Values estimated by a neural network (not first-principles results).

With ML-r²SCAN+rVV10, we obtain for a rhenium (0001) coating on Sn-terminated zirconium tin carbide (0001) (211 MAX structure) (remark: this method failed a lab check) a work of separation of 3.37 J m-2.

With ML-r²SCAN+rVV10 with HSE06 band edges, we obtain for RbDyO₂ (0001) grown on aluminum antimonide (110) (remark: 4f levels left out) a barrier height for holes going from RbDyO₂ to AlSb of 0.27 eV.

Calculations on B₇Sb₃Se₃S₁₅ (P1̄, No. 2) with ML-DFT (r2SCAN) yield a shear elastic modulus of 11.4 GPa.

With ML-DFT (r2SCAN), we obtain for Ga₂Ni₂Cr (P4/nmm, No. 129) a shear elastic modulus of 50 GPa.

With ML-RPBE, we obtain for a (101̄0)-oriented surface of Ti₃SiN₂ (P6₃/mmc, No. 194) an Ead of N using RPBE of -0.97 eV.

With ML-r²SCAN+rVV10, we obtain for GeIF (Pnnm, No. 58) (temperature: 300) an isotopically pure average lattice thermal conductivity at 300 K (r2SCAN, BTE) of 1.21 W m-1 K-1.

Calculations on As substituting for S in GaCuAgBS₄ (I4̄, No. 82) with an ML model of the study of a defect (r²SCAN+rVV10, against HSE06's band edges) (remark: further charges may be stable) yield a defect formation energy at mid-gap under the most favorable growth conditions of 0.94 eV.

With ML-hybrid DFT (HSE06), we obtain for V₃Na₂O₇ (C222₁, No. 20) a predicted electronic band gap of 2.57 eV.

Calculations on Cu₇Y (P4/mmm, No. 123) with ML-DFT (r2SCAN) yield a shear elastic modulus of 36.0 GPa.

Calculations on the Ga_Co–Co_Ga double antisite in Ga₁₀Co (Fd3̄m, No. 227) (charge: 0) with ML-DFT (r2SCAN) yield a site-exchange energy for two neighboring atoms of 1.64 eV.

Calculations on a film of YNiBi (100) on dicalcium silicide (100) with ML-r²SCAN+rVV10 (remark: this method failed a lab check) yield a work of separation of 1.59 J m-2.

Calculations on Sr vacancy migration in strontium metasilicate (SrSiO₃) (P2₁2₁2₁, No. 19) (ion charge: 2, path: the easiest) with ML-HSE06 on a learned potential's paths yield a migration energy barrier of 1.17 eV.

With ML-r²SCAN, quasi-harmonic to first order, we obtain for Bi₃LuO₆ (P2₁/m, No. 11) a r²SCAN orientation-averaged coefficient of linear thermal expansion at 300 K of 10.5 ppm/°C.

Calculations on amorphous As20Sb9Te71 with ML-r²SCAN+D3 (remark: a learned potential made the glass) yield an energy of formation (E_form) of 0.10 eV per atom.

Calculations on Ba5Ti2N6 (Pm) with ML-hybrid DFT (HSE06) yield a predicted electronic band gap of 2.31 eV.

With ML-r²SCAN with HSE06's shift, we obtain for amorphous Si-doped Al₂O₃ (11 cation % Si) (remark: a learned potential made the glass; this method failed a lab check) a predicted optical band gap Eg from the Tauc plot of 5.69 eV.

Calculations on amorphous germanium-tellurium-selenium (15 at.% Ge, 71 at.% Te and 14 at.% Se) with ML-r²SCAN+rVV10 (remark: a learned potential made the glass) yield a tensile modulus of 18.3 GPa.

With ML-DFT (r2SCAN), we obtain for an isolated C solute atom in A15 tungsten a solution enthalpy referenced to the pure solute element of 2.06 eV.

With ML-hybrid DFT (HSE06), we obtain for amorphous Ga9Si4Te73S14 (remark: a learned potential made the glass) a predicted band gap excluding tail states of 1.31 eV.

Calculations on a neutral Lu vacancy in La2Lu6Te9S3 (R-3) (Lu-rich) with ML-DFT (r2SCAN) yield a formation energy of 6.23 eV.

With ML-r²SCAN+rVV10, we obtain for P63/mmc AuSn(10-10) on C2/c BiVO4(11-1) (remark: this method failed a lab check) a work of separation of 0.54 J m-2.

With ML-HSE06 + SOC, we obtain for In0.375Al0.625As/In0.25Al0.125Ga0.625As0.125Sb0.875 on InAs(001) (remark: this method failed a lab check) a barrier height for electrons going from In₀.₃₇₅Al₀.₆₂₅As to In₀.₂₅Al₀.₁₂₅Ga₀.₆₂₅As₀.₁₂₅Sb₀.₈₇₅ of 0.10 eV.

With ML-r²SCAN+rVV10, we obtain for a two-layer InTe slab (remark: this method failed a lab check) a work of separation of 0.229 J m-2.

Calculations on amorphous Y50Hf34Al16 oxide with ML-DFT (r2SCAN) (remark: a learned potential made the glass) yield an ε(0) of 17.6.